# Surrogate-model predictions for real and hypothetical materials (not simulated directly)

[ML-r2SCAN+U] tetragonal Sr₂Ru₃O₁₂ [I4₁/a]: predicted band gap = 0.13 eV
[ML-r2SCAN+rVV10] monoclinic La₃Al₂In₃Ga₂S₁₅ [P2₁/m]: hole effective mass mh* = 2.17 m_e
[ML-r2SCAN, quasi-harmonic to first order] LaBaW2O8 [P-1]: average linear CTE at 300 K (r2SCAN) = 7.1 ppm/K
[ML-r²SCAN] tetragonal PdAg₉Au₂ [P4/mmm]: modulus of elasticity in shear = 33.4 GPa
[ML-r²SCAN] monoclinic W₅TaC₆ [C2/m], neutral carbon monovacancy, C-rich regime: defect formation energy = 0.33 eV
[ML-r2SCAN+rVV10 with HSE06 band edges] monolayer SnSe on Co(0001) (remark: this method failed a lab check): n-SBH = 0.72 eV
[an ML model of the study of adsorption in HSE06+D4 (starting from r2SCAN's structures)] (101̄3) hexagonal CaAlCo₅Si₆ surface [P6/mmm]: HSE06-D4 adsorption energy of OH = -1.67 eV
[ML-r²SCAN] rhombohedral YSc₃O₆ [R3]: low-frequency dielectric constant = 18.2
[ML-HSE06] orthorhombic Sr₂PN₃ [Cmc2₁], phosphorus-on-nitrogen antisite defect (remark: further charges may be stable): charge-state transition level (+1/0) referenced to the VBM = 0.48 eV
[ML-r2SCAN+rVV10] amorphous Te-Ga (40 at.% Ga, balance Te) (remark: a learned potential made the glass): mass density ρm = 5.36 g/cm3
[ML-B3LYP] trigonal BaBAsO₅ [P3₁21]: predicted band gap = 6.18 eV
[ML-HSE06] monoclinic LiGaCl₄ [P2₁/c]: high-frequency dielectric constant ε∞ = 2.66
[ML-HSE06] cubic Rb₂Be₂(SeO₄)₃ [P2₁3]: predicted band gap = 5.90 eV
[ML-RPBE] (111) tetragonal ZrRuAl₅ surface [P4/mmm]: ΔE_CO* (RPBE) = -1.56 eV
[ML-r2SCAN+rVV10] 1L-InSe/Os(0001) interface: work of separation without relaxation = 2.15 J m-2
[ML-r2SCAN+rVV10] cubic Cu₂TiGa [Fm3̄m]: bulk modulus B0 = 157 GPa
[ML-r2SCAN+U+rVV10] CsRb2Co3I3Br6 [C2/m]: hole effective mass mh* = 2.91 m_e
[ML-r2SCAN+rVV10] monoclinic BaAg₂SnSeS₃ [Cm]: hole effective mass mh* = 0.47 m_e
[ML-r²SCAN] HfSiO₄–Al₃La interface (remark: a learned potential made the glass): ideal work of separation with unrelaxed surfaces = 1.65 J m-2
[ML-RPBE] (110) orthorhombic Hf₇Si surface [Pca2₁]: C adsorption energy (RPBE) = 0.29 eV
[ML-r²SCAN] Sc2Co2Si2C [C2/m]: modulus of elasticity in shear = 92 GPa
[ML-r2SCAN with HSE06 band edges] GaP(100) with a Sc₂Sb overlayer (remark: this method failed a lab check): n-SBH = 0.87 eV
[ML-r2SCAN+rVV10] amorphous Zn51Ta33Ge16 oxide (remark: a learned potential made the glass): per-atom formation energy = -2.25 eV/atom
[ML-r2SCAN+U] (011̄2) rhombohedral Sc₂Al₃Fe₅F₃₀ surface [R3̄]: surface formation energy = 0.69 J m-2